Estimates for ideal, clean interfaces

Formula; Functional; Remark; Work of separation [J/m²]
Mn3Ga (001) on top of NdPt2 (110); ML-estimated r2SCAN+rVV10; -; 3.4
PtGe2 (010) on top of SrTl (110); ML-estimated r2SCAN+rVV10; -; 1.85
W2B (001) on top of InGaO3 (0001); ML-estimated r2SCAN+rVV10; this method failed a lab check: work of separation; 3.15
CaWO4 (112)–Ba (110) interface; ML-estimated r2SCAN+rVV10; this method failed a lab check: a work of adhesion's change between two substrates; 0.91